{"compound": "KSb₅O₁₂", "space_group": "R3m", "system": "at a temperature of 300 K", "method": "ML-r2SCAN", "lattice thermal conductivity κ_l in the absence of isotopic disorder [W m-1 K-1]": 1.93}
{"compound": "CaNb(BO₃)₂", "space_group": "R-3", "method": "ML-r2SCAN", "electronic contribution to the dielectric constant from r2SCAN": 3.77}
{"compound": "Ti₅Te₄(1 1 0)", "space_group": "I4/m", "method": "ML-r2SCAN", "surface energy γ [J m⁻²]": 0.36}
{"compound": "K2NaTlBr4", "space_group": "P2/m", "method": "ML-HSE06 with spin-orbit coupling where it matters, averaged at 300 K", "average effective mass of holes with the HSE06 hybrid functional [m0]": 1.51}
{"compound": "Bi2MgO6", "space_group": "P-31m", "system": "interstitial O", "method": "ML-HSE06", "remark": "further charges may be stable", "(+/0) donor level above the valence band [eV]": 1.59}
{"compound": "Mg2SiO4", "space_group": "I-42d", "system": "Al on Mg's site", "method": "ML-HSE06", "remark": "further charges may be stable", "(+/0) donor level above the valence band [eV]": 6.06}
{"compound": "K₃PtH₅", "space_group": "P4/mbm", "method": "ML-r2SCAN", "remark": "without LO-TO splitting", "highest Γ-point phonon frequency [1/cm]": 2104}
{"compound": "Cs₁₀Ge₄MoS₁₆", "space_group": "Cm", "method": "ML-HSE06", "estimated energy band gap [eV]": 2.12}
{"compound": "interface between Mo₃Cd and amorphous HfO₂, with 4.5 interfacial O atoms per nm²", "method": "ML-r2SCAN", "remark": "a learned potential made the glass", "W_sep (unrelaxed) [J m⁻²]": 2.62}
{"compound": "LiAgPtO₃", "space_group": "C2/m", "method": "ML-HSE06", "formation energy from the elements [eV atom⁻¹]": -0.84}
{"compound": "RbNaMoS4", "space_group": "P21/m", "method": "ML-r2SCAN", "static dielectric constant ε_0": 7.8}
{"compound": "Hf₄Ta₆Al₃ZnC₄", "space_group": "Pm-3m", "method": "ML-r2SCAN", "intraband plasma frequency [eV]": 2.87}